# Properties predicted by machine learning for materials that may not exist (not simulated directly)

Mg2CaN2 (I4/mmm, tetragonal)
functional: ML-r²SCAN
E_ZPE: 64 meV/atom

FeTi3Sc6 (P-31c, trigonal)
functional: ML-r²SCAN
E_ZPE: 31 meV/atom

Cs2CaO4 (Pnma, orthorhombic)
functional: ML-r2SCAN+U
E_ZPE: 45 meV/atom

YbScZnAu3 (Fm-3m, cubic)
functional: ML-r²SCAN
E_ZPE: 19 meV/atom

EuHgB5O10 (P21/c, monoclinic)
functional: ML-r²SCAN
E_ZPE: 111 meV/atom

Na4VAuSe6 (I-43m, cubic)
functional: ML-r2SCAN+rVV10
E_ZPE: 25 meV/atom

La2Mg2CuTe6As (P21)
functional: ML-r²SCAN
E_ZPE: 22 meV/atom

Mg2CrNbO6 (P1, triclinic)
functional: ML-r2SCAN+U
E_ZPE: 73 meV/atom